Estimated by a model fitted to DFT

{"compound": "cubic Mo3Ga(100)/tetragonal HfH2(112) interface", "method": "ML-r2SCAN+rVV10", "work of separation [J/m²]": 4.22}
{"compound": "Fd-3m Ge(100) on Cmc21 Rb2Se3(110)", "method": "ML-r2SCAN+rVV10", "work of separation [J/m²]": 0.69}
{"compound": "hexagonal Mg(0001)/hexagonal SrAg5(0001) interface", "method": "ML-r2SCAN+rVV10", "work of separation [J/m²]": 1.75}
{"compound": "W(100) [Im-3m]/cubic Au(100) interface", "method": "ML-r2SCAN+rVV10", "work of separation [J/m²]": 3.96}
{"compound": "CuPd(110) on LaAlO3(10−10) (rhombohedral perovskite structure)", "method": "ML-r2SCAN+rVV10", "remark": "this method failed a lab check: a work of adhesion's change between two substrates", "work of separation [J/m²]": 1.15}
{"compound": "cubic Ag(110)/cubic TmIn3(100) interface", "method": "ML-r2SCAN+rVV10", "work of separation [J/m²]": 1.88}
{"compound": "C(0001) (graphite type) with an Y(0001) overlayer", "method": "ML-r2SCAN+rVV10", "remark": "this method failed its lab check", "work of separation [J/m²]": 1}
{"compound": "cubic Fe4N(111)/tetragonal Sr2ZnN2(001) interface", "method": "ML-r2SCAN+rVV10", "remark": "this method failed a lab check: work of separation", "work of separation [J/m²]": 1.69}
{"compound": "hexagonal MnAs(10-11)/orthorhombic BaPdS2(110) interface", "method": "ML-r2SCAN+rVV10", "remark": "this method failed a lab check: work of separation", "work of separation [J/m²]": 1.04}
{"compound": "hexagonal YCo5(10-10)/cubic Ta(110) interface", "method": "ML-r2SCAN+rVV10", "work of separation [J/m²]": 4.97}
{"compound": "Cmcm VB(010) on P-3m1 TiTe2(0001)", "method": "ML-r2SCAN+rVV10", "work of separation [J/m²]": 2.12}
{"compound": "trigonal Ti3O(0001)/trigonal Ta2N(0001) interface", "method": "ML-r2SCAN+rVV10", "work of separation [J/m²]": 6.62}
{"compound": "P3112 V6C5(0001) on Pm-3m MgPd(110)", "method": "ML-r2SCAN+rVV10", "work of separation [J/m²]": 3.08}
{"compound": "Pbam PbZrO3(001) on I-4 ZnAl2Te4(100)", "method": "ML-r2SCAN+rVV10", "work of separation [J/m²]": 0.35}
{"compound": "cubic V3Sb(100)/orthorhombic V3B4(001) interface", "method": "ML-r2SCAN+rVV10", "work of separation [J/m²]": 4.97}
{"compound": "ζ-Fe2N-structured Mo2C(101) with a Ta(110) overlayer", "method": "ML-r2SCAN+rVV10", "remark": "this method has passed no lab check, and failed one on pairs that react", "work of separation [J/m²]": 4.95}
{"compound": "tetragonal Sr2TiO4(001)/cubic ZnRh2O4(100) interface", "method": "ML-r2SCAN+rVV10", "work of separation [J/m²]": 1.44}
{"compound": "Pnma Pd3B(001) on P-4m2 Ga2AsP(100) [zincblende (110)]", "method": "ML-r2SCAN+rVV10", "remark": "this method failed a lab check: work of separation", "work of separation [J/m²]": 1.97}
{"compound": "cubic HoAs(100)/tetragonal PbTiO3(100) interface", "method": "ML-r2SCAN+rVV10", "remark": "this method failed a lab check: work of separation", "work of separation [J/m²]": 2.04}
{"compound": "rhombohedral Bi(01-12)/trigonal GaPO4(10-12) interface", "method": "ML-r2SCAN+rVV10", "remark": "this method failed a lab check: work of separation", "work of separation [J/m²]": 0.77}
{"compound": "cubic CeO2(111)/trigonal CaI2(0001) interface", "method": "ML-r2SCAN+rVV10", "work of separation [J/m²]": 0.24}
{"compound": "C49-structured HfSi2(111) with a Co(0001) overlayer", "method": "ML-r2SCAN+rVV10", "remark": "this method has passed no lab check, and failed one on pairs that react", "work of separation [J/m²]": 3.77}
{"compound": "hexagonal Ru(10-10)/tetragonal SnO(001) interface", "method": "ML-r2SCAN+rVV10", "remark": "this method failed a lab check: work of separation", "work of separation [J/m²]": 2.02}
{"compound": "hexagonal WN(10-10)/tetragonal NbAs(103) interface", "method": "ML-r2SCAN+rVV10", "work of separation [J/m²]": 1}
{"compound": "orthorhombic CrB(111)/orthorhombic Ba2ZnAs2(010) interface", "method": "ML-r2SCAN+rVV10", "remark": "this method failed a lab check: work of separation", "work of separation [J/m²]": 1.08}
{"compound": "tetragonal V5Si3(100)/tetragonal AgLaOS(001) interface", "method": "ML-r2SCAN+rVV10", "remark": "this method failed a lab check: work of separation", "work of separation [J/m²]": 2.88}
{"compound": "rock salt-structured LiCl(001) with a La(001) overlayer", "method": "ML-r2SCAN+rVV10", "remark": "this method failed a lab check: a work of adhesion's change between two substrates", "work of separation [J/m²]": 0.34}
{"compound": "cubic CdSe(110)/cubic NaBr(100) interface", "method": "ML-r2SCAN+rVV10", "work of separation [J/m²]": 0.3}
{"compound": "hexagonal Tl(0001)/cubic Tl2PtCl6(111) interface", "method": "ML-r2SCAN+rVV10", "remark": "this method failed a lab check: work of separation", "work of separation [J/m²]": 0.57}
{"compound": "cubic Mo3Ge(100)/tetragonal Sr3Ti2O7(001) interface", "method": "ML-r2SCAN+rVV10", "remark": "this method failed a lab check: work of separation", "work of separation [J/m²]": 1.5}
{"compound": "orthorhombic CaAg(001)/cubic LaSe(100) interface", "method": "ML-r2SCAN+rVV10", "work of separation [J/m²]": 0.95}
{"compound": "orthorhombic Co2Si(101)/cubic Cs(110) interface", "method": "ML-r2SCAN+rVV10", "work of separation [J/m²]": 1.09}